Ba$_4$As$_2$O (I4/mmm), (101)-oriented surface | ML-r²SCAN+rVV10 | estimated E$_g$,surf: 0.87 eV